# Estimates from a network trained on simulations (not simulated directly)

We ran ML-r²SCAN+rVV10 on Pd2SeS (#139) and found that its predicted band gap Eg is 0.00 eV.
We ran ML-HSE06 with spin–orbit coupling on the In0.625Al0.375As0.875Sb0.125–InAs heterointerface on InP(001) (remark: this method failed a lab check) and found that its conduction band discontinuity ΔEc (positive if higher in InAs) is -0.51 eV.
When NiSi(001) (Pnma) covered by MoS2(0001) (R3m) is calculated with ML-r²SCAN+rVV10 (remark: this method failed a lab check), the interfacial work of separation is 0.76 J m⁻².
When GaBaBH6 (#63) is calculated with ML-r²SCAN, the predicted band gap Eg is 3.05 eV.
We ran ML-r²SCAN with HSE06 band edges on the HfRu/CdSe(0001) interface (remark: this method failed a lab check) and found that its φBn is -0.40 eV.
When Cu8Cs3S6 (#139) is calculated with ML-r²SCAN, the ωp is 1.55 eV.
When the Cd0.4375Hg0.5625S–In0.25Al0.75As0.1875Sb0.8125 heterointerface on In0.75Ga0.25Sb(001) is calculated with ML-HSE06 with spin–orbit coupling (remark: this method failed a lab check), the valence band discontinuity ΔEv (positive if higher in Hg0.5625Cd0.4375S) is -0.71 eV.
We ran ML-r²SCAN+rVV10 on Ba40.2Ge6.5O53.3 glass (remark: a learned potential made the glass) and found that its Young modulus is 39.5 GPa.
We ran ML-r²SCAN on VTiN2 (10-11) (#166) and found that its energy of hydrogen adsorption with the regularized-restored SCAN (r²SCAN) functional is -0.70 eV.
When silicon-arsenic-antimony-tellurium-selenium glass (24 at.% Si, 17 at.% As, 19 at.% Sb, 34 at.% Te and 6 at.% Se) is calculated with ML-HSE06 (remark: a learned potential made the glass), the predicted band gap Eg excluding band-tail states is 1.53 eV.
We ran ML-r²SCAN on ScSi on an amorphous ZrO2 substrate, interfacial oxygen 2 nm⁻² (remark: a learned potential made the glass; this method failed a lab check) and found that its Φm,eff is 3.63 eV.
When CoTi (10-10) (#147) is calculated with ML-r²SCAN, the energy of oxygen adsorption with the regularized-restored SCAN (r²SCAN) functional is -2.84 eV.
When Pt2TiSc (#8) is calculated with ML-r²SCAN, the predicted band gap Eg is 0.00 eV.
We ran ML-r²SCAN+rVV10 with HSE06 band edges on a film of TaS2(0001) (P63/mmc) on Zn2SnO4(010) (Imma) [spinel (110)] (remark: this method failed a lab check) and found that its φBn is 1.67 eV.
We ran ML-r²SCAN+rVV10 on Mg(0001) deposited on MoSi-terminated Mo3Si(001) (remark: this method failed a lab check) and found that its interfacial work of separation is 2.35 J m⁻².
When RbSmS2(0001) (R-3m) covered by BN(110) (F-43m) is calculated with ML-r²SCAN+rVV10 (remark: this method failed a lab check), the interfacial work of separation is 0.20 J m⁻².